Surrogate-model predictions

Q: What does estimated HSE06 give for one F atom in place of a host O atom and P occupying one O site side by side in α-quartz SiO2 in P3221?
A: The association energy for F_O(+1) + P_O(0) → F_O–P_O(+1) is 0.97 eV.

Q: What does surrogate HSE06 give for Se substituting for O directly beside a single Cd atom replacing Hf in baddeleyite-type HfO2?
A: The association energy for Cd_Hf(0) + Se_O(+4) → Cd_Hf–Se_O(+4) is 3.55 eV.

Q: What does surrogate HSE06 give for a complex of Cd substituting for Zr and La in place of one Hf atom in HfZrO4 in Pc (an ordered alloy)?
A: The energy released by the reaction Cd_Zr(0) + La_Hf(-1) → Cd_Zr–La_Hf(-1) is 0.65 eV.

Q: What does ML-estimated HSE06 give for vanadium (V, which isn't a vacancy) on C's site next to vanadium (V, which isn't a vacancy) on C's site in 4H-SiC in P63mc?
A: The binding energy (positive if they attract) (vanadium_C(0) + vanadium_C(0) → vanadium_C–vanadium_C(0)) is 0.91 eV.

Task: estimate the ML-HSE06 result for a complex of the La-on-Zn substitution and a single Si atom replacing Zn at nearest-neighbour separation in wurtzite ZnO.
Answer: binding energy with pair and constituents neutral -0.81 eV

Task: estimate the ML-HSE06 result for interstitial Na with one S atom in place of a host N atom as its nearest neighbour in wurtzite AlN in P63mc.
Answer: binding energy (Fermi level at mid-gap) -0.48 eV

Task: estimate the ML-predicted HSE06 result for Al on Ga's site next to interstitial Co in wurtzite GaN.
Answer: binding energy (positive if they attract) (Fermi level at the valence band's top) -0.05 eV

Q: What does ML-predicted HSE06 give for the nearest-neighbour configuration of Y substituting for Ge and the Si_Ge substitutional defect in rutile GeO2 in P42/mnm?
A: The binding energy at E_F = the conduction band's bottom is 0.12 eV.

Task: estimate the ML-estimated HSE06 result for the P_As-C_i complex in zinc-blende GaAs.
Answer: binding energy (Fermi level at the valence band's top) 0.59 eV

Task: estimate the ML-predicted HSE06 result for La on In's site next to interstitial Cu in bixbyite In2O3 in Ia-3.
Answer: pair binding energy for a Fermi level at the host's own trapped hole's level -0.14 eV

Task: estimate the ML-estimated HSE06 result for the Ga_Al-Sn_Al pair in sapphire (Al2O3).
Answer: binding energy (positive if they attract) (Fermi level at mid-gap) 0.03 eV

Q: What does surrogate HSE06 give for the Fe_B-Ga_B pair in bulk hexagonal BN?
A: The binding energy (positive if they attract) (between neutral defects) is 0.13 eV.

Q: What does ML-predicted HSE06 give for the Ba-on-Ga substitution and one Cl atom in place of a host O atom on neighbouring sites in beta-Ga2O3 in C2/m?
A: The binding energy at E_F = mid-gap is 0.69 eV.

Task: estimate the estimated HSE06 result for C on N's site next to Zr on Si's site in β-Si3N4.
Answer: complex binding energy, C_N(0) + Zr_Si(0) → C_N–Zr_Si(0) -0.44 eV

Task: estimate the surrogate HSE06 result for C on Si's site next to interstitial K in silicon.
Answer: binding energy at E_F = mid-gap -0.21 eV

Task: estimate the ML-predicted HSE06 result for W on Ge's site next to interstitial O in germanium.
Answer: reaction energy gain for W_Ge(0) + O_i(0) → W_Ge–O_i(0) 0.36 eV

Task: estimate the ML-HSE06 result for the Sr_Mg-Te_O complex in periclase (MgO).
Answer: association energy for Sr_Mg(0) + Te_O(+2) → Sr_Mg–Te_O(+2) 0.58 eV

Task: estimate the ML-predicted DFT-HSE06 result for Re on La's site next to interstitial vanadium (V, which isn't a vacancy) in hexagonal La2O3 in P-3m1.
Answer: pair binding energy (neutral defects, isolated defects minus complex) 1.71 eV

Q: What does ML-predicted HSE06 give for the Sn_Ge-Mn_i pair in SiGe, ordered as zinc blende (the real alloy is random)?
A: The binding energy (positive if they attract) (Fermi level at the valence band's top) is 0.11 eV.